Estimates, from a fitted model

For each compound: ML-estimated Debye temperature [kelvin]; ML-estimated thermal conductivity [W/(m K)]; ML-estimated highest optical mode frequency [cm⁻¹]; ML-estimated shear modulus [GPa]
CsOs2As2 [I4/mmm, no. 139] 202, 7.0, 311, 30.4
ordered Ta0.5Nb0.5Ga2 [P6/mmm, no. 191] 338, 14.8, 284, 75
RbGa4 259, 28.7, 219, 24.4
NaSi2Sn2 260, 14.3, 355, 20.8
Al0.1Zn0.9S 346, 6.4, 414, 32.5
CuH6Sn2Br 199, 1.58, 2025, 9.2
BaAgCu4 227, 27.9, 219, 23.3
NaBi2 123, 22.8, 126, 10.0
CsRh2Se2 176, 4.36, 265, 18.9
NbSi6V6 647, 10.0, 512, 123
CsLa2BiS5 212, 0.61, 326, 21.8
Co3Cr2S2 412, 3.07, 415, 72
Tm(CrGe)2 323, 5.7, 277, 49.5
EuHfGe3 278, 8.9, 255, 56
YbSn6As6 240, 8.7, 194, 32.8
Sr0.96Ba0.04SnP 242, 12.3, 301, 24.7
La4Ga5Se13 231, 0.89, 271, 24.7
Tl2GeSe3 126, 0.407, 278, 8.6
Cs1.4Rb0.6 43.7, 18.1, 139, 0.79
CoRuPtSi 351, 17.6, 339, 95
LuZn2CoGe2As6 284, 1.82, 296, 38.6
SrZrSi 287, 8.0, 307, 34.6
SmTc2Si2 391, 18.2, 415, 83